Crystal & Symmetry & System & Functional & Remark & Result \\
\hline
FeCs$_{3}$F$_{6}$ & Pna2$_{1}$, orthorhombic & fluorine interstitial & ML-DD-RSH-CAM & further charges may be stable & (0/+) thermodynamic transition level above the valence band edge 2.6 eV \\
LaCuP & P63/mmc & neutral La vacancy, La-rich & ML-DFT (r2SCAN) & - & defect formation enthalpy ΔH$_{f}$ 3.4 eV \\
Ni3PdSi4 & P21/m & Ni and Pd on each other's sites, charge: 0 & ML-DFT (r2SCAN) & - & swap energy ΔE$_{swap}$ for two nearby atoms 0.0 eV \\
P$\bar{4}$m2 AlInP$_{2}$(100) [zincblende (110)] covered by Cmcm HfGe$_{2}$(001) & - & - & ML-r2SCAN+rVV10 & this method failed a lab check & work of separation 1.2 J/m^2 \\
a-TiSiO$_{x}$N$_{y}$ (Ti:Si = 51:49, O:N = 64:36) & - & - & ML-DFT (r2SCAN) & a learned potential made the glass & energy of formation -2.2 eV per atom \\
Pd$_{4}$Ni$_{6}$Fe$_{10}$Zr$_{5}$ & P1, triclinic & ($\bar{1}$21) face & ML-DFT (r2SCAN) & - & surface energy γ 2.2 J/m^2 \\
CrBi$_{2}$O$_{6}$ & P2$_{1}$2$_{1}$2$_{1}$, orthorhombic & Bi$_\text{i}$ diffusion, ion charge: 3, path: the easiest & ML-HSE06 on a learned potential's paths & - & E$_{m}$ 0.5 eV \\
Rh & Fm-3m & dilute Ge solute & ML-DFT (r2SCAN) & - & E$_{sol}$ relative to the pure solute element -0.8 eV \\
WSe$_{5}$ & P6$_{3}$22, hexagonal & selenium vacancy migration, path: the easiest & ML-r2SCAN on a learned potential's paths & - & E$_{m}$ 0.8 eV \\
AlGaSb (Al fraction 0.5625)/AlGaAs (Al fraction 0.125) heterostructure grown on AlP$_{0.8125}$Sb$_{0.1875}$(001) & - & - & ML-HSE06 + spin-orbit coupling & this method failed a lab check & conduction band lineup (Al$_{0.125}$Ga$_{0.875}$As measured from Al$_{0.5625}$Ga$_{0.4375}$Sb) 0.1 eV \\
InGaP (In fraction 0.5)/InP heterostructure grown on InP(110) & - & - & ML-HSE06 + spin-orbit coupling & this method failed a lab check & conduction band lineup (InP measured from In$_{0.5}$Ga$_{0.5}$P) 0.0 eV \\
InAlAs$_{2}$(001)–Nb$_{3}$Pt interface & - & - & ML-DFT (r2SCAN) & - & interfacial energy per unit area (γ$_{int}$) 0.7 J/m^2 \\
a-As$_{14}$Ga$_{6}$Ge$_{14}$Se$_{12}$Te$_{54}$ & - & - & ML-r2SCAN+D3 & a learned potential made the glass & energy of formation 0.0 eV per atom \\
amorphous Fe61Co32Y7 & - & - & ML-DFT (r2SCAN) & a learned potential made the glass; the modulus is about 15% above a fully relaxed glass's & tensile modulus 131 GPa \\
monolayer WSe$_{2}$/TaS$_{2}$ interface & - & - & ML-r2SCAN+rVV10 & - & unrelaxed work of separation W$_{sep}$ 0.4 J/m^2 \\
Fm$\bar{3}$m MgO(100) covered by R$\bar{3}$c LaAlO$_{3}$(10$\bar{1}$4) & - & - & ML-r2SCAN+rVV10 & this method failed a lab check & work of separation 0.8 J/m^2 \\